crystal  space group  method  ΔH_f [eV per atom]
Cl3RbTe  I4/mmm  ML-HSEsol  -1.2